Estimates for ideal, clean interfaces

Within estimated r2SCAN+rVV10, the Cu2MgSiSe4 (010)/SrZn2As2 (10-11) interface is found to have an ideal work of separation (W_sep) of 0.42 J m-2.
the interface between CuAu (101) and Mo-terminated cubic perovskite-type SrMoO3 (001) was studied in estimated r2SCAN+rVV10 (remark: this method has passed no lab check, and failed one on pairs that react), where its separation work equals 1.67 J m-2.
Within estimated r2SCAN+rVV10, Pm-3m ZrRh3(100) on P-3m1 La2O2S(01-11) (remark: this method failed a lab check: work of separation) is found to have an ideal work of separation (W_sep) of 1.73 J m-2.
the CuTe (001)/CoSi (100) interface was studied in estimated r2SCAN+rVV10, where its ideal work of separation (W_sep) equals 0.91 J m-2.